β-PbF2(110)/chalcopyrite MgGeAs2(001) junction by ML-r2SCAN+rVV10 => shortest nearest-neighbour distance across the interface 1.85 Å
La3ScAl4Cu4S16 (P-1, no. 2) by ML-r2SCAN and PBEsol+U => double refraction 0.205
Zr5CuSb3 (P63/mcm) by ML-DFT (r2SCAN) => reflectance at 450 nm 43.5 %
Sr4As2O (I4/mmm, no. 139), O antisite on the As site (OAs) by ML-r2SCAN+rVV10 with HSE06 band edges (remark: further charges may be stable) => donor ionization energy (1+/0) 0.51 eV
Ba2Cu4GaGe3 (P-4m2, no. 115) by ML-DFT (r2SCAN) => Drude plasma energy (maximum over directions) 5.13 eV
Ag3Sc2UTe6 (C2/m, no. 12) by ML-r2SCAN+rVV10 => average volume per atom 27.6 Å³/atom
As2O5 (C2/c, no. 15), (111) face, from the bulk band edges by ML-hybrid DFT (HSE06) => conduction band minimum below the vacuum level 5.93 eV
HgGaO(BO3) (Pccn, no. 56) by ML-DFT (r2SCAN) => density of states effective mass for electrons 0.40 m_0
Pa4CrIr3O16 (P-3m1, no. 164) by ML-DFT (r2SCAN) => energy change from FM to the most stable non-FM ordering -1 meV per magnetic atom
La2InSi (I4/m, no. 87) by ML-DFT (r2SCAN) => ρλ 33.8 ×10⁻¹⁶ Ω m²
NiNbBiN6 (P-31c, no. 163) by ML-r2SCAN+U => me* in the ab plane 0.90 m_0
c-BN(110)/tetragonal K2HgO2(001) junction by ML-r2SCAN+rVV10 => shortest nearest-neighbour distance across the interface 3.06 Å